C$_{26}$H$_{20}$N$_{2}$ (C2, no. 5) by ML-r2SCAN+rVV10 -> ρ 1.33 g/cm3
La4GaCuTe10O28 (P-1) by ML-r2SCAN+rVV10 shifted to the HSE06 gap -> long-wavelength birefringence 0.098
Sr9(O2)(OH)16 (C2/m) by ML-r2SCAN meta-GGA -> atomic volume 11.5 A^3/atom
BaSn2O3 (Cmcm) by ML-r2SCAN meta-GGA -> Δn 0.189
cesium lithium beryllium iodide CsLiBe$_{2}$I$_{6}$ (P1, no. 1) by ML-r2SCAN+rVV10 -> VB1–VB2 splitting 0.029 eV
Sr-Mg-Zn-Sn compound SrMgZnSn$_{2}$ (P4/nmm, no. 129) by ML-r2SCAN meta-GGA -> ε$_{2}$^inter(0.5 eV) 17.2
Y$_{2}$CrSi$_{12}$O$_{4}$ (P2$_{1}$, no. 4) by ML-r2SCAN meta-GGA -> crystal binding energy relative to isolated atoms 5.32 eV/atom
InH$_{5}$CN$_{5}$ (Fmmm, no. 69) by ML-r2SCAN+rVV10 -> CB1–CB2 separation 0.54 eV